Estimated by a model fitted to DFT

GaN in P63mc, Ta migration by the vacancy mechanism, wurtzite, on Ga's site, paired with a vacancy of Ga, charge -2
functional: ML-r2SCAN meta-GGA
migration barrier: 2.53 eV

TiO2 in P42/mnm, Ca migration by the vacancy mechanism, rutile, on Ti's site, paired with a vacancy of Ti, charge -6
functional: estimated r2SCAN meta-GGA
migration barrier: 1.91 eV

beta-gallium oxide in #12, complex of an O interstitial and a S-for-O substitution (O<sub>i</sub>–S<sub>O</sub>)
functional: surrogate HSE06 hybrid DFT
remark: shallow levels aren't counted
transition level above valence band (+5/+4): 0.45 eV

sinoite (disilicon dinitride oxide), complex of a C-for-N substitution and an Ag-for-Si substitution (C<sub>N</sub>–Ag<sub>Si</sub>)
functional: ML-HSE06 hybrid DFT
binding energy (positive if they attract) (Ag_Si(-1) + C_N(0) → Ag_Si–C_N(-1)): 1.04 eV

zinc blende ZnSe, complex of a Ga-for-Se substitution and a Ba-for-Zn substitution (Ga<sub>Se</sub>–Ba<sub>Zn</sub>)
functional: ML-predicted HSE06 hybrid DFT
remark: shallow levels aren't counted
transition level above valence band (0/-1): 1.33 eV

monoclinic zirconia in #14, complex of an O monovacancy and an O monovacancy (V<sub>O</sub>–V<sub>O</sub>)
functional: ML-HSE06 hybrid DFT
binding energy (positive if they attract) (Fermi level at mid-gap): -0.45 eV

hafnium oxide in #29, complex of a Hf monovacancy and a W-for-Hf substitution (V<sub>Hf</sub>–W<sub>Hf</sub>)
functional: ML-predicted HSE06 hybrid DFT
binding energy (positive if they attract) (W_Hf(+1) + v_Hf(-4) → W_Hf–v_Hf(-3)): 1.13 eV

2H-tungsten disulfide in #194, complex of an O-for-S substitution and a Be-for-W substitution (O<sub>S</sub>–Be<sub>W</sub>)
functional: ML-HSE06 hybrid DFT
remark: shallow levels aren't counted
transition level above valence band (0/-1): 0.29 eV

ordered Hf<sub>0.5</sub>Zr<sub>0.5</sub>O<sub>2</sub> in #7, complex of an O interstitial and a Re-for-Zr substitution (O<sub>i</sub>–Re<sub>Zr</sub>), ordered mixed crystal
functional: ML-predicted HSE06 hybrid DFT
remark: shallow levels aren't counted
transition level above valence band (-1/-2): 3.94 eV

diamond cubic silicon in #227, complex of a H interstitial and a Co interstitial (H<sub>i</sub>–Co<sub>i</sub>)
functional: estimated HSE06 hybrid DFT
binding energy (positive if they attract) (Co_i(+1) + H_i(+1) → Co_i–H_i(+2)): -0.2 eV

diamond-cubic Ge in Fd-3m, B on Ge's site next to interstitial C
functional: surrogate HSE06 hybrid DFT
binding energy (positive if they attract) (Fermi level at the valence band's top): 1.3 eV

cuprite cuprous oxide, Mn hopping between interstitial positions, charge state +3
functional: ML-estimated HSE06 hybrid DFT
migration barrier: 0.75 eV